All values below are estimates from a machine-learned model of what the named method would give, not calculations or measurements. Some random noise has been added.

When Ta on Ge's site next to interstitial Co in zinc-blende SiGe (F-43m, an ordered alloy) is treated with ML-predicted HSE06, the binding energy (positive if they attract) (between neutral defects) is about 0.9 eV.
Checked the ML-predicted HSE06 binding energy (neutral defects, energy released on pairing) for a pair made of Bi substituting for Ge and interstitial Zr in zinc-blende Si0.5Ge0.5 (F-43m, No. 216, chemically ordered alloy) and got 0.4 eV.
When Re on Si's site next to interstitial vanadium in diamond cubic Si (Fd-3m) is treated with ML-predicted HSE06, the binding energy (positive if they attract) (between neutral defects) is 2.33 eV.
Result for substitutional zinc complexed with substitutional aluminum in Si-I, ML-predicted HSE06 level, binding energy (positive if they attract) (between neutral defects): 0.5 eV.
For a vacancy whose nearest neighbours include one N and one Ga in diamond-cubic germanium (remark: all defects neutral), the ML-predicted HSE06 total binding energy is 2.5 eV.
Based on ML-predicted HSE06, the pairing energy (neutral defects, energy released on pairing) for the Ca-Al pair (Ca_Si–Al_Si) in Si-I is estimated at about 1.34 eV.
The ML-predicted HSE06 number for the total complex binding energy (summed formation energies of the neutral constituents minus that of the neutral cluster) of a single Te3InV defect in Si-I is 9.5 eV.
For interstitial Li next to interstitial vanadium in diamond-cubic Ge (Fd-3m), the binding energy (positive if they attract) (between neutral defects) expected from ML-predicted HSE06 is 0.7 eV.
The ML-predicted HSE06 data give the binding energy of the added interstitial for an extra F atom between lattice sites held at a vacancy whose nearest neighbours include two Be in diamond-cubic Ge (Fd-3m) (remark: all defects neutral) as 3.3 eV.
Checked the ML-predicted HSE06 binding energy (energy released on pairing) for neutral defects for a defect pair of a substitutional Cl dopant and Li at an interstitial site (Cl_{Ge}–Liᵢ) in diamond-cubic Ge and got 1.3 eV.
Within ML-predicted HSE06, the interstitial detachment energy (cost of moving the added interstitial far from the cluster, all species neutral) for an interstitial Pd atom added to a monovacancy with three P substituted in its first shell in diamond-cubic germanium comes to 3.4 eV.
The neutral-interstitial binding energy for an interstitial Zn atom held at a vacancy whose nearest neighbours include four Zn in diamond cubic Si (Fd-3m), according to ML-predicted HSE06, is about 3.1 eV.
We report the ML-predicted HSE06 total neutral-cluster binding energy for a vacancy decorated with one In and three Sb on adjacent substitutional sites in α-germanium as 5.4 eV.
[ML-predicted HSE06] The capture energy (drop in energy on adding one neutral interstitial to the neutral cluster) for germanium containing an interstitial Mo atom attached to the vacancy-centred Ga4V cluster is about 2.3 eV.
The table lists the ML-predicted HSE06 binding energy of the complex for neutral defects (energy cost of separating the pair) for a substitutional Ca dopant adjacent to a substitutional vanadium dopant in Ge as 2.6 eV.
For the total complex binding energy (summed formation energies of the neutral constituents minus that of the neutral cluster) of the dopant-decorated vacancy N3SiV in germanium (Ge), ML-predicted HSE06 yields 5.0 eV.
